Machine-learning estimates, not calculations

Formula & System & Method & Result \\
\hline
Ge & As on a lattice site next to Zn on a lattice site & ML-HSE06 hybrid DFT & association energy (energy cost of separating the pair) for (As_Ge-Zn_Ge)′ formed from As_Ge• + Zn_Ge′′ 0.87 eV \\
zinc-blende BN & Al diffusing interstitially, q=-1 & ML-predicted r2SCAN meta-GGA & migration barrier 2.71 eV \\